Properties predicted by machine learning (not simulated directly)

## Al0.69Si0.31OxNy glass (N/(N+O) = 0.14)
an ML model of a learned potential results
mass density (ρ): 2.79 g/cm^3

## Si0.57La0.37Y0.06OxNy glass (N/(N+O) = 0.17)
an ML model of a learned potential results
mass density (ρ): 4.35 g/cm^3

## Ga45Sb15Se40 glass
an ML model of a learned potential results
mass density (ρ): 4.91 g/cm^3

## Al0.52La0.23Si0.22Ti0.03O1.625 glass
an ML model of a learned potential results
mass density (ρ): 3.70 g/cm^3

## amorphous Sr55Ga45 oxynitride with 10% N
an ML model of a learned potential results
mass density (ρ): 4.34 g/cm^3

## Ga0.9Y0.1O1.5 glass
an ML model of a learned potential results
mass density (ρ): 4.37 g/cm^3

## As28Ga7Ge29Se9Te27 glass
an ML model of a learned potential results
mass density (ρ): 5.04 g/cm^3

## Ge21Se63Si16 glass
an ML model of a learned potential results
mass density (ρ): 3.71 g/cm^3